Approximate values from a learned model for known or invented materials:

Q: What does ML-r2SCAN+rVV10 with HSE06 band edges give for Fm-3m NaCl(100) on I4/mmm La2O2Te(101), fit 2?
A: The valence band offset of NaCl with respect to La2O2Te is -3.59 eV.

Task: estimate the ML-r2SCAN+rVV10 with HSE06 band edges result for a film of CaO(100) on MgTe(10-10).
Answer: valence band offset of CaO with respect to MgTe -1.46 eV

Q: What does ML-r2SCAN+rVV10 with HSE06 band edges give for a film of HfSe2(0001) on SnO2(101)?
A: The valence band offset of HfSe2 with respect to SnO2 is 2.22 eV.

Q: What does ML-r2SCAN+rVV10 with HSE06 band edges give for a film of Y2Si2O7(010) on RbHoSe2(10-14) (remark: 4f levels left out)?
A: The valence band offset of Y2Si2O7 with respect to RbHoSe2 is -2.48 eV.

Q: What does ML-r2SCAN+rVV10 with HSE06 band edges give for a film of monoclinic Al2O3(100) on RuAs2(010)?
A: The valence band offset of Al2O3 with respect to RuAs2 is -2.01 eV.

Task: estimate the ML-r2SCAN+rVV10 with HSE06 band edges result for a film of GaSe(0001) [P6_3/mmc] on B(11-20), lattice match 2.
Answer: valence band offset of GaSe with respect to B -1.41 eV

Q: What does ML-r2SCAN+rVV10 with HSE06 band edges give for P63/mmc MoSe2(0001) on Pbca ZnAs(100)?
A: The valence band offset of MoSe2 with respect to ZnAs is -0.16 eV.

Q: What does ML-r2SCAN+rVV10 with HSE06 band edges give for P21/m Bi2In4S9(001) on P212121 BaGeO3(001)?
A: The valence band offset of Bi2In4S9 with respect to BaGeO3 is 1.96 eV.

Q: What does ML-r2SCAN+rVV10 with HSE06 band edges give for a film of Bi2OS2(001) on NaF(100)?
A: The valence band offset of Bi2OS2 with respect to NaF is 3.50 eV.

Q: What does ML-r2SCAN+rVV10 with HSE06 band edges give for I-42d MgGeAs2(110) on P63/mmc LaSeF(10-14), fit 2?
A: The valence band offset of MgGeAs2 with respect to LaSeF is 1.25 eV.

Q: What does ML-r2SCAN+rVV10 with HSE06 band edges give for a film of ZnTiO3(0001) on In4Sn3O12(100)?
A: The valence band offset of ZnTiO3 with respect to In4Sn3O12 is 0.30 eV.

Task: estimate the ML-r2SCAN+rVV10 with HSE06 band edges result for a film of BaSnO3(110) on Ge(110).
Answer: valence band offset of BaSnO3 with respect to Ge -3.25 eV

Q: What does ML-r2SCAN+rVV10 with HSE06 band edges give for I4/mmm Ba2ZrO4(001) on Pmc21 ScAlN2(010) [wurtzite (10-10)], fit 2?
A: The valence band offset of Ba2ZrO4 with respect to ScAlN2 is -1.73 eV.

Task: estimate the ML-r2SCAN+rVV10 with HSE06 band edges result for a film of Zr3GeO8(001) on MgGeN2(010).
Answer: valence band offset of Zr3GeO8 with respect to MgGeN2 -1.29 eV

Q: What does ML-r2SCAN+rVV10 with HSE06 band edges give for Fddd Ag2SO4(011) on Fm-3m MgSe(100)?
A: The valence band offset of Ag2SO4 with respect to MgSe is -1.61 eV.

Task: estimate the ML-r2SCAN+rVV10 with HSE06 band edges result for a film of hexagonal CuI(10-10) on Gd2O3(110) (remark: 4f levels left out).
Answer: valence band offset of CuI with respect to Gd2O3 2.04 eV

Task: estimate the ML-r2SCAN+rVV10 with HSE06 band edges result for Pm-3m Na3OCl(100) on Fm-3m MgO(100).
Answer: valence band offset of Na3OCl with respect to MgO 0.38 eV

Q: What does ML-r2SCAN+rVV10 with HSE06 band edges give for a film of BiO2(111) on trigonal SiO2(10-10)?
A: The valence band offset of BiO2 with respect to SiO2 is 0.93 eV.

Task: estimate the ML-r2SCAN+rVV10 with HSE06 band edges result for a film of SrSe(100) on Ge(111), lattice match 2.
Answer: valence band offset of SrSe with respect to Ge -2.03 eV

Task: estimate the ML-r2SCAN+rVV10 with HSE06 band edges result for a film of rhombohedral InSe(0001) on Cu2ZnSnS4(001), lattice match 2.
Answer: valence band offset of InSe with respect to Cu2ZnSnS4 -0.58 eV

Task: estimate the ML-r2SCAN+rVV10 with HSE06 band edges result for a film of CaCd2Sb2(0001) on Sm2O2Te(101) (remark: 4f levels left out).
Answer: valence band offset of CaCd2Sb2 with respect to Sm2O2Te 0.96 eV

Task: estimate the ML-r2SCAN+rVV10 with HSE06 band edges result for a film of LiNbO2(0001) on BaSnF6(11-20).
Answer: valence band offset of LiNbO2 with respect to BaSnF6 6.88 eV

Task: estimate the ML-r2SCAN+rVV10 with HSE06 band edges result for Fm-3m SrSe(100) on F-43m ZnS(110).
Answer: valence band offset of SrSe with respect to ZnS 0.69 eV

Task: estimate the ML-r2SCAN+rVV10 with HSE06 band edges result for Pnnm InS(010) on P42/mnm SnO2(110).
Answer: valence band offset of InS with respect to SnO2 2.28 eV